These calculated values have been blurred a little, so none is exact

Formula & Space group & Case & Method & Fixed-charge binding energy (q = +1) [eV] \\
\hline
monoclinic HfO2 & P21/c & single Sn atom replacing Hf next to one H atom in an interstitial position & approximate HSE06 & 0.06 \\